# Output of a DFT surrogate for known or invented materials

When a neutral Ca-site vacancy in Al2Mg3Ca (space group C2/m, monoclinic) (in the calcium-rich limit) is calculated with ML-r2SCAN, the defect formation energy is 2.10 eV.
When a neutral Ga-site vacancy in Ga3Pt6Mg2Ba (space group R-3m, rhombohedral) (in the gallium-rich limit) is calculated with ML-r2SCAN, the defect formation energy is 1.77 eV.
We ran ML-r2SCAN on a neutral O vacancy in Sr2WTeO8 (space group P2) (O-rich) and found that its defect formation energy is 1.87 eV.
When a neutral Cu vacancy in Pd3CuS (space group P21) (Cu-rich) is calculated with ML-r2SCAN, the defect formation energy is 0.70 eV.
When a neutral Nb-site vacancy in NbLi2Na2O4 (space group I4/mmm, tetragonal) (in the niobium-rich limit) is calculated with ML-r2SCAN, the defect formation energy is 2.12 eV.
We ran ML-r2SCAN on a neutral Ca-site vacancy in Au5Ca6 (space group Immm, orthorhombic) (in the calcium-rich limit) and found that its defect formation energy is 1.47 eV.
We ran ML-r2SCAN on a neutral Al vacancy in Al2H3F3 (space group P1) (Al-rich) and found that its defect formation energy is 6.33 eV.
We ran ML-r2SCAN on a neutral O-site vacancy in Na3InP2O8 (space group P2_1/c, monoclinic) (in the oxygen-rich limit) and found that its defect formation energy is 4.70 eV.
We ran ML-r2SCAN on a neutral Sm-site vacancy in Sn4MoPd3Sm4 (space group P-43m, cubic) (in the samarium-rich limit) and found that its defect formation energy is 3.62 eV.
We ran ML-r2SCAN on a neutral Ba vacancy in BaMg2As2 (space group Pnma) (Ba-rich) and found that its defect formation energy is 4.64 eV.
When a neutral P-site vacancy in zinc diphosphide (space group C2/c, monoclinic) (in the phosphorus-rich limit) is calculated with ML-r2SCAN, the defect formation energy is 2.67 eV.
When a neutral Te-site vacancy in HfCu2Rb2Te4 (space group C222, orthorhombic) (in the tellurium-rich limit) is calculated with ML-r2SCAN+rVV10, the defect formation energy is 3.70 eV.
We ran ML-r2SCAN+rVV10 on a neutral Ho-site vacancy in LaHo3Cs4Te8 (space group R-3m, rhombohedral) (in the holmium-rich limit) and found that its defect formation energy is 7.27 eV.
We ran ML-r2SCAN on a neutral Te vacancy in ZnNb6Te8 (space group P-3) (Te-rich) and found that its defect formation energy is 3.06 eV.
When a neutral O-site vacancy in CaBiO5P (space group C2/m, monoclinic) (in the oxygen-rich limit) is calculated with ML-r2SCAN, the defect formation energy is 4.06 eV.
We ran ML-r2SCAN on a neutral Fe-site vacancy in Fe2BaSr4O6S2 (space group P-4m2, tetragonal) (in the iron-rich limit) and found that its defect formation energy is 4.90 eV.
When a neutral Se-site vacancy in Ba6SiP6Se (space group P2_1/c, monoclinic) (in the selenium-rich limit) is calculated with ML-r2SCAN+rVV10, the defect formation energy is 4.89 eV.
We ran ML-r2SCAN on a neutral Tm-site vacancy in RuTmP (space group Pnma, orthorhombic) (in the thulium-rich limit) and found that its defect formation energy is 3.75 eV.
When a neutral Mn vacancy in Mn2Au9Zn (space group P4/mmm) (Mn-rich) is calculated with ML-r2SCAN, the defect formation energy is 1.10 eV.
When a neutral O-site vacancy in bismuth pyrotitanate (space group P3_2, trigonal) (in the oxygen-rich limit) is calculated with ML-r2SCAN, the defect formation energy is 3.89 eV.
We ran ML-r2SCAN on a neutral Ba-site vacancy in Co2Ru2Ba (space group I4/mmm, tetragonal) (in the barium-rich limit) and found that its defect formation energy is 2.76 eV.
When a neutral Cl-site vacancy in strontium chlorophosphate (space group P6_3/m, hexagonal) (in the chlorine-rich limit) is calculated with ML-r2SCAN, the defect formation energy is 5.45 eV.
We ran ML-r2SCAN on a neutral Te-site vacancy in TiRh2Te7 (space group Pmmn, orthorhombic) (in the tellurium-rich limit) and found that its defect formation energy is 1.14 eV.
We ran ML-r2SCAN+rVV10 on a neutral O-site vacancy in ScNbTe2O8 (space group Pca2_1, orthorhombic) (in the oxygen-rich limit) and found that its defect formation energy is 3.26 eV.
We ran ML-r2SCAN+rVV10 on a neutral Cu-site vacancy in Bi4WCu2 (space group Pban, orthorhombic) (in the copper-rich limit) and found that its defect formation energy is 0.45 eV.
When a neutral Co-site vacancy in ZnCoSc (space group Imma, orthorhombic) (in the cobalt-rich limit) is calculated with ML-r2SCAN, the defect formation energy is 1.46 eV.
When a neutral In-site vacancy in HfInSbS5 (space group Cm, monoclinic) (in the indium-rich limit) is calculated with ML-r2SCAN+rVV10, the defect formation energy is 2.58 eV.
When a neutral Ca-site vacancy in Os3Sc2CaSi9 (space group Fmm2, orthorhombic) (in the calcium-rich limit) is calculated with ML-r2SCAN, the defect formation energy is 3.76 eV.
We ran ML-r2SCAN on a neutral Ba-site vacancy in Pt3Ba8S5 (space group P4/mmm, tetragonal) (in the barium-rich limit) and found that its defect formation energy is 4.80 eV.
We ran ML-r2SCAN on a neutral Cu-site vacancy in ScHgCu2Se4 (space group Pmn2_1, orthorhombic) (in the copper-rich limit) and found that its defect formation energy is 1.12 eV.
When a neutral W-site vacancy in IrRu2W (space group Ama2, orthorhombic) (in the tungsten-rich limit) is calculated with ML-r2SCAN, the defect formation energy is 3.51 eV.
When a neutral Te-site vacancy in MoLiTe2 (space group P-1, triclinic) (in the tellurium-rich limit) is calculated with ML-r2SCAN, the defect formation energy is 2.56 eV.